Estimated by a model fitted to DFT

Within ML-estimated r²SCAN+rVV10, HoTl(111) (Pm-3m) with a NbIr3(111) (Pm-3m) overlayer is found to have a separation work of 3.55 J m⁻².
Within ML-estimated r²SCAN+rVV10, GaF3(10-14) (R-3c) with a CaO(100) (Fm-3m) overlayer is found to have a separation work of 0.7 J m⁻².
Within ML-estimated r²SCAN+rVV10, ScPO4(100) with a Ba(110) overlayer (remark: this method failed a lab check: a work of adhesion's change between two substrates) is found to have an ideal work of separation (W_sep) of 0.81 J m⁻².
TeO2(100) (P4_12_12) with a MgWO4(110) (P2/c) overlayer was studied in ML-estimated r²SCAN+rVV10, where its separation work equals 0.98 J m⁻².